Surrogate-model predictions

With ML-estimated r2SCAN+rVV10, we obtain for the Nb<sub>6</sub>C<sub>5</sub>(11-1)/YAg(110) interface an interface separation energy of 3.47 J m⁻². Calculations on the ZnSnSb<sub>2</sub>(101)/CuBSe<sub>2</sub>(101) interface with ML-estimated r2SCAN+rVV10 yield an interface separation energy of 0.99 J m⁻². With ML-estimated r2SCAN+rVV10, we obtain for the V<sub>3</sub>B<sub>2</sub>(110)/hexagonal NbN(10-11) interface an interface separation energy of 5.35 J m⁻². Calculations on P-43m Cu3NbSe4(100) on F-43m ZnSe(100) with ML-estimated r2SCAN+rVV10 yield an interface separation energy of 0.76 J m⁻². With ML-estimated r2SCAN+rVV10, we obtain for the Ni<sub>3</sub>N(0001)/Na<sub>2</sub>HgO<sub>2</sub>(001) interface (remark: this method failed a lab check: work of separation) an interface separation energy of 0.74 J m⁻². Calculations on the ThN(100)/AgTcO<sub>4</sub>(001) interface with ML-estimated r2SCAN+rVV10 (remark: this method failed a lab check: work of separation) yield an interface separation energy of 4.44 J m⁻². Calculations on the Be(0001)/Nb<sub>2</sub>B<sub>3</sub>(111) interface with ML-estimated r2SCAN+rVV10 yield an interface separation energy of 3.27 J m⁻². Calculations on the LuMg(110)/PrHg(111) interface with ML-estimated r2SCAN+rVV10 yield an interface separation energy of 1.86 J m⁻².